crystal, space group, case, functional, remark, result
RbKMg3O4 (010) surface, "Cm, #8", -, ML-r²SCAN, -, surface energy γ 1.0 J m-2
Sr2Zn5Si3, "P4mm, #99", -, ML-r²SCAN, -, predicted electronic band gap 0.0 eV
LiTmO2, I41/amd, interstitial H, "an ML model of the study of a defect (r²SCAN, against HSE06's band edges)", further charges may be stable, ΔHf of the defect at EF = E_VBM + Eg/2 in its most favorable growth limit 1.4 eV
Th4FeC3, Amm2, (001) surface, ML-r²SCAN, -, surface energy γ 0.9 J m-2
Mo4Er15Ge, "P4/mmm, #123", -, ML-r²SCAN, -, formation energy per atom 0.0 eV/atom
molybdenum(110)/platinum disulfide monolayer, -, -, ML-r²SCAN+rVV10, -, unrelaxed work of adhesion 2.3 J m-2
Fe3Al5O12, P2/m, -, ML-r²SCAN+U and HSE06, -, ion-clamped dielectric constant 3.7
silver(111)/germanium selenide monolayer, -, -, ML-r²SCAN+rVV10 with HSE06 band edges, this method failed a lab check, Ec − EF at the interface 0.8 eV
chromium(110)/rock salt-type barium oxide (001) stack, -, -, ML-r²SCAN+rVV10 with HSE06 band edges, -, Ec − EF at the interface 0.5 eV
I in Ag at 400 K, -, -, ML-r²SCAN, -, free energy of grain boundary segregation -0.7 eV
Y3V2Ge3, Cmcm, "neutral Ge vacancy, Ge-rich", ML-r²SCAN, -, formation energy 3.4 eV
LaPt5/indium phosphide (001), -, -, ML-r²SCAN with HSE06 band edges, this method failed a lab check, Ec − EF at the interface 0.3 eV
YSc2Rh9, "R-3m, #166", -, ML-r²SCAN, -, K0 195 GPa
LiAu4InSn6, "P-42m, #111", -, "ML-r²SCAN, quasi-harmonic to first order", -, r2SCAN-calculated average linear thermal expansivity at T = 300 K 18 ×10⁻⁶ K⁻¹
TiB on GaN(000-1), -, -, ML-r²SCAN, -, interface energy per unit area -0.1 J m-2
a-H50Ti45O5 (2.699 g/cm3), -, -, ML-r²SCAN+rVV10, a learned potential made the glass, E_form -0.3 eV/atom